# Approximate values from a learned model for possibly hypothetical materials (not first-principles results)

O9W2Zn3 (P21/m, no. 11) / ML-HSE (remark: without LO-TO splitting) / top optical phonon 1032 cm-1
Ba2Ge3S7Se (C2/c, no. 15) / ML-HSE / predicted band gap 2.89 eV
amorphous Si64Y36 oxynitride with 36% N / ML-r²SCAN (remark: a learned potential made the glass) / formation energy -2.52 eV/atom
CsRbNaI3 (P-1) / ML-r2SCAN+rVV10 / mean electron mass 0.36 m_e
AgAl2AsS2 (I-4m2, no. 119), magnesium substituting for aluminum / ML-HSE (remark: further charges may be stable) / transition level above valence band (0/-1) 0.26 eV
FeO6Sb2 (P-31m, no. 162), neutral oxygen-site vacancy, O-rich / ML-r2SCAN+U / defect formation energy 3.75 eV
MoV on amorphous HfSiO4 / ML-r²SCAN (remark: a learned potential made the glass; this method failed a lab check) / effective work function 4.12 eV
film of As2Te3 (001) on PbSe (110) / ML-r2SCAN+rVV10 with HSE06 band edges / valence offset (film less substrate) -0.09 eV
Sr0.5Pb0.5HfO3/Ba0.5Sr0.5TiO3 on LaScO3(001) / an ML model of a dielectric-dependent hybrid + spin-orbit coupling (remark: this method failed a lab check) / hole barrier from the first layer into the second 0.42 eV
Ca4TlTe8S (P21/m) / ML-r2SCAN+rVV10 / predicted band gap 0.00 eV
SrHfN2 (P21), neutral N vacancy, N-rich / ML-r2SCANh / defect formation energy 4.01 eV
amorphous GeTeSe (atomic ratio Ge:Te:Se = 18:19:63) / ML-r2SCAN+rVV10 (remark: a learned potential made the glass) / density 4.53 g/cm³